Learned estimates of DFT results for materials that may not exist (not simulated directly).

Calculations on CuFeAl (P6̄2m) with ML-DFT-r2SCAN yield a largest atomic moment of 2.6 μB.